# Predictions of a model fitted to DFT for known or invented materials (not first-principles results)

Compound, Space group, Theory, Vibrational free energy F_vib at T = 200 K [meV atom⁻¹]
La4FeOS6, "Cm, No. 8", ML-r2SCAN, 10.9
MgBeSeS, "C2/c, No. 15", ML-r2SCAN, 38.2
LuYO2(O2), "Cm, No. 8", ML-r2SCAN, 53.6
Li3Er7Ni7Bi7P11, "Pmm2, No. 25", ML-r2SCAN, 10.1
YGe2BiTe3O2, "P63/m, No. 176", ML-r2SCAN+rVV10, 0.6
cesium cadmium fluoride (Cs2CdF4), "I4/mmm, No. 139", ML-r2SCAN, -2.1
magnesium silicon phosphide, "I-42d, No. 122", ML-r2SCAN, 43.4
silver magnesium aluminum selenide (AgMg2AlSe4), "I-42m, No. 121", ML-r2SCAN+rVV10, 7.0
Sn3B2Pb3, "F-43m, No. 216", ML-r2SCAN, -1.1
K6W2O7BrF3, "P3m1, No. 156", ML-r2SCAN, 25.4
Cs2SeH4, "P42/mnm, No. 136", ML-r2SCAN+rVV10, 89.8
strontium nickel oxide (Sr3NiO4), "R-3, No. 148", ML-r2SCAN+U, 31.2
CsRbSi4S9, "P-1, No. 2", ML-r2SCAN, 27.0
Na2V(BO3)2, "P21, No. 4", ML-r2SCAN+U, 83.9
NaCoSbF6, "P-1, No. 2", ML-r2SCAN+U, 26.1
ordered Ba0.5Ca0.5Ga2O4, "Imm2, No. 44", ML-r2SCAN, 51.2
zinc terbium sulfide (ZnTb2S4), "Pnma, No. 62", ML-r2SCAN+rVV10, 11.8
Hf2Y, Fd-3m, ML-r2SCAN, -14.6
Rb2NaC6N9, "P63/m, No. 176", ML-r2SCAN, 88.0
PdTeS4, P2/m, ML-r2SCAN+rVV10, 15.7
thallium tin selenide (Tl2SnSe3), "P-1, No. 2", ML-r2SCAN+rVV10, -32.3
SnP4N7, "Pmn21, No. 31", ML-r2SCAN, 99.8
TiS2, P63/mmc, ML-r2SCAN+rVV10, 29.8
(NH4)2Te2O8, "P21/c, No. 14", ML-r2SCAN+rVV10, 168.0
Al8Fe3NiSe12S4, "C2/m, No. 12", ML-r2SCAN+rVV10, 17.9
stannite CFTS, -, ML-r2SCAN, 14.8
K3SrIn3B2Se8O2, Cm, ML-r2SCAN+rVV10, 11.9
cesium copper trichloride, "P4, No. 75", ML-r2SCAN+rVV10, -7.4
calcium cerium oxide (Ca2CeO4), "Pbam, No. 55", ML-r2SCAN, 42.9
zinc manganese tin oxide (Zn4MnSn3O12), "I41/a, No. 88", ML-r2SCAN+U, 55.2
Ba6InO8, Fm-3m, ML-r2SCAN, 10.3
C6H4O2NI, "P21, No. 4", ML-r2SCAN+rVV10, 167.1